Surrogate-model predictions

[surrogate r2SCAN+rVV10] TaN(10-10) (P-6m2)/Hf5Te4(110) interface: work of separation = 1.54 J/m²
[surrogate r2SCAN+rVV10] Pt2Si3(0001)/BaMg2As2(0001) interface (remark: this method failed a lab check: work of separation): work of separation = 1.53 J/m²
[surrogate r2SCAN+rVV10] NiB(010)/Ca2PI(10-14) interface (remark: this method failed a lab check: work of separation): work of separation = 1 J/m²
[surrogate r2SCAN+rVV10] Hf2S(10-12)/RbDyO2(10-11) interface (remark: this method failed a lab check: work of separation): work of separation = 1.7 J/m²